Rough figures, taken from calculations and perturbed at random

{"compound": "hexagonal gallium nitride", "system": "Beᵢ–Mn_Ga complex", "method": "approximate HSE06", "transition level above valence band (+3/+2) [eV]": 0.08}
{"compound": "CaF2", "space_group": "Fm-3m", "system": "O on F's site", "method": "approximate HSE06", "remark": "the host may rearrange around O_F(+2); the host may rearrange around O_F(+1)", "transition level above valence band (+2/+1) [eV]": 1.43}
{"compound": "ZB indium phosphide", "system": "V_In–Cd_In complex", "method": "approximate HSE06", "remark": "Cd_In–v_In(0) can rearrange into a lower defect; the host may rearrange around Cd_In–v_In(0); Cd_In–v_In can rearrange into a lower defect; v_In(0) can rearrange into a lower defect; the host may rearrange around v_In(0); v_In can rearrange into a lower defect", "binding energy (positive if they attract) (Cd_In(-1) + v_In(0) + h⁺ → Cd_In–v_In(0)) [eV]": 2.11}
{"compound": "WSe2", "space_group": "P63/mmc", "system": "Mo migration by the interstitial mechanism, bulk 2H, charge +1, unpaired electrons: 5", "method": "approximate r2SCAN", "migration barrier (within the (0 0 1) plane) [eV]": 0.55}
{"compound": "HfZrO₄ (HZO)", "space_group": "Pc", "system": "Hᵢ–V_Zr complex, alloy with ordered site occupancy", "method": "approximate HSE06", "remark": "the host may rearrange around v_Zr–H_i(0); the host may rearrange around v_Zr(-1); v_Zr can rearrange into a lower defect", "binding energy (positive if they attract) (v_Zr(-1) + H_i(+1) → v_Zr–H_i(0)) [eV]": 1.73}
{"compound": "TaN", "space_group": "P-6m2", "system": "Zr migration by the vacancy mechanism, WC-type, on Ta's site, paired with a vacancy of Ta", "method": "approximate r2SCAN", "migration barrier (in all three dimensions) [eV]": 4.27}
{"compound": "zinc-blende ZnS", "space_group": "F-43m", "system": "Zn vacancy", "method": "approximate HSE06", "transition level above valence band (0/-2) [eV]": 0.75}
{"compound": "4H-silicon carbide", "system": "B_Si–B_Si complex", "method": "approximate HSE06", "remark": "the host may rearrange around B_Si–B_Si(+2); at or just beyond a band edge in HSE06", "transition level below conduction band (+2/0) [eV]": 3.3}
{"compound": "cubic Y2O3", "space_group": "Ia-3", "system": "Ca on Y's site next to interstitial H", "method": "approximate HSE06", "transition level above valence band (+1/0) [eV]": 0.02}
{"compound": "InGaZnO4", "space_group": "P2/m", "system": "Al on Ga's site next to a vacancy of O, an ordered alloy", "method": "approximate HSE06", "binding energy (positive if they attract) (Al_Ga(0) + v_O(+2) → Al_Ga–v_O(+2)) [eV]": 0.41}
{"compound": "θ-Al2O3", "space_group": "C2/m", "system": "F on O's site next to Mg on Al's site", "method": "approximate HSE06", "binding energy (positive if they attract) (F_O(-1) + Mg_Al(-1) → F_O–Mg_Al(-2)) [eV]": 0.41}
{"compound": "monoclinic hafnium oxide", "system": "C_O–C_O complex", "method": "approximate HSE06", "remark": "a level of C_O–C_O may be missing", "binding energy (positive if they attract) (C_O(-1) + C_O(+1) → C_O–C_O(0)) [eV]": 5.14}
{"compound": "A-lanthanum oxide", "system": "Y_La–Sr_La complex", "method": "approximate HSE06", "binding energy (positive if they attract) (Fermi level at mid-gap) [eV]": -0.01}
{"compound": "monoclinic zirconia", "system": "Ge_Zr–Ge_Zr complex", "method": "approximate HSE06", "binding energy (positive if they attract) (Ge_Zr(0) + Ge_Zr(+1) → Ge_Zr–Ge_Zr(+1)) [eV]": 0.28}
{"compound": "zinc-blende SiGe", "space_group": "F-43m", "system": "Sb on Si's site next to interstitial O, an ordered alloy", "method": "approximate HSE06", "transition level above valence band (+1/-1) [eV]": 0.79}
{"compound": "wurtzite aluminum nitride", "system": "Ga_Al–B_Al complex", "method": "approximate HSE06", "binding energy (positive if they attract) (between neutral defects) [eV]": -0.12}
{"compound": "h-boron nitride", "space_group": "P6₃/mmc", "system": "Hᵢ–C_B complex", "method": "approximate HSE06", "binding energy (positive if they attract) (C_B(+1) + H_i(-1) → C_B–H_i(0)) [eV]": 2.24}
{"compound": "SnO", "space_group": "P4/nmm", "system": "W migration by the interstitial mechanism, tetragonal, charge +2, unpaired electrons: 2", "method": "approximate r2SCAN", "remark": "The search reached its limit of time before it had tried every likely hop, so a lower path is likelier than usual; r2SCAN's barrier changed by +0.36 eV from the smaller supercell to the larger, so it may not be converged in the cell's size; If the spin changes on the way, to 0 unpaired electrons, the barrier in r2SCAN could be as low as 2.15 eV; If the spin changes on the way, to 0 unpaired electrons, the barrier in HSE06 could be as low as 2.08 eV", "migration barrier (within the (0 0 1) plane) [eV]": 2.63}
{"compound": "HfSiO₄ (hafnium silicate)", "space_group": "I4₁/amd", "system": "N_O–N_O complex", "method": "approximate HSE06", "binding energy (positive if they attract) (between neutral defects) [eV]": 0.99}
{"compound": "rutile germanium dioxide", "space_group": "P4₂/mnm", "system": "Ga_Ge–Ga_Ge complex", "method": "approximate HSE06", "transition level above valence band (-1/-2) [eV]": 0.46}
{"compound": "BeO", "space_group": "P63mc", "system": "Au migration by the interstitial mechanism, wurtzite, charge +1", "method": "approximate HSE06", "migration barrier (within the (0 0 1) plane) [eV]": 1.33}
{"compound": "diamond cubic Si", "space_group": "Fd-3m", "system": "Au on Si's site next to interstitial Mn", "method": "approximate HSE06", "binding energy (positive if they attract) (Au_Si(-1) + Mn_i(0) → Au_Si–Mn_i(-1)) [eV]": 1.76}
{"compound": "garnet YAG", "system": "Hfᵢ migration, 4+ charge state", "method": "approximate HSE06", "remark": "r2SCAN's barrier changed by -0.31 eV from the smaller supercell to the larger, so it may not be converged in the cell's size; In r2SCAN a form with the displaced host atom further from the guest, or the host further rearranged, lies up to 0.2 eV below the lowest compact form", "migration barrier (in all three dimensions) [eV]": 1.9}
{"compound": "beta-silicon nitride", "system": "Al_Si–Al_Si complex", "method": "approximate HSE06", "transition level above valence band (-1/-2) [eV]": 1.6}
{"compound": "diamond-cubic germanium", "system": "Hᵢ–N_Ge complex", "method": "approximate HSE06", "remark": "N_Ge–H_i(-1) may not be converged", "transition level above valence band (0/-1) [eV]": 0.57}
{"compound": "hcp ruthenium", "system": "diffusion of the Cu_Ru-V_Ru complex", "method": "approximate r2SCAN", "migration barrier (in all three dimensions) [eV]": 2.25}
{"compound": "zircon (ZrSiO₄)", "system": "V_O–F_O complex", "method": "approximate HSE06", "transition level above valence band (+3/+1) [eV]": 3.75}
{"compound": "rutile tin dioxide", "system": "Zrᵢ migration, 4+ charge state", "method": "approximate r2SCAN", "migration barrier (along [0 0 1]) [eV]": 0.83}
{"compound": "quartz (silica)", "space_group": "P3₂21", "system": "S_O–As_Si complex", "method": "approximate HSE06", "transition level above valence band (0/-1) [eV]": 4.81}
{"compound": "rhombohedral lanthanum aluminate", "system": "V_Al–N_O complex", "method": "approximate HSE06", "remark": "the host may rearrange around v_Al(-1)", "binding energy (positive if they attract) (N_O(+3) + v_Al(-1) → N_O–v_Al(+2)) [eV]": 5.9}
{"compound": "beta-gallium oxide", "system": "Cl_O–C_O complex", "method": "approximate HSE06", "remark": "C_O–Cl_O(+5) may not be converged; the host may rearrange around C_O–Cl_O(+5); C_O(+5) may not be converged", "binding energy (positive if they attract) (Fermi level at the host's own trapped hole's level) [eV]": -1.33}
{"compound": "cubic diamond (carbon)", "system": "O_C–Ge_C complex", "method": "approximate HSE06", "binding energy (positive if they attract) (Fermi level at the conduction band's bottom) [eV]": 3.34}